Machine-learning estimates, not calculations

| Compound | Symmetry | System | Theory | Remark | Result |
|---|---|---|---|---|---|
| gallium nitride | - | Be-H pair (Be_i–H_i) | ML-estimated HSE06 hybrid DFT | shallow levels aren't counted | charge-state transition level (+1/+3) referenced to the VBM 1.44 eV |
| monoclinic HfO2 | P21/c | F on O's site next to interstitial Fe | ML-predicted HSE06 hybrid DFT | - | binding energy E_b (positive means attraction) for (F_O–Fe_i)[+4] from F_O[+1] + Fe_i[+3] -0.66 eV |
| 4H-silicon carbide | - | Al-Ge pair (Al_C–Ge_Si) | ML-HSE06 hybrid DFT | - | binding energy E_b (positive means attraction) for (Al_C–Ge_Si)[+2] from Al_C[+2] + Ge_Si[0] 0.23 eV |